Estimates, from a fitted model

Each compound, then its ML-estimated band gap [electron-volts]
BiTe3: 0.16
Ba3DyInSe4Cl4: 2.66
LiNb3(LaO3)4: 1.27
Ca1.2Zn0.8Sb2O7: 3.96
Sn9As4S15: 1.32
ZrMg2C2: 1.54
La3GaCuTe7: 0.96
Co2P3Cl (C2/c): 0.65
Li0.17Cu1.83ZnSnS4: 1.47
Sb3BrO4: 2.90
Bi0.2Sb0.8LiOS: 1.73
NaAlS2: 4.34
ScTl0.95Cu0.05Te2: 0.61
CuGa0.87Cr0.13O2 (R-3m): 2.78
Rb2Fe2Sb2W3O18: 2.37
Zn0.34Hg0.66Se: 0.56
NaHf2Cu3O6 (C2/c): 3.40
Ge0.1Te0.2Pb0.9Se0.8: 0.25
AgSr2InSe4: 1.77
Ca1.2Sr0.8Sn: 0.91
Hg2SbS1.92Se0.08I3: 2.09
Ba3(OCl)2 (Imma): 4.74
In0.98Cu1.02Se2.65: 0.94
KNi4(PrO3)3: 2.28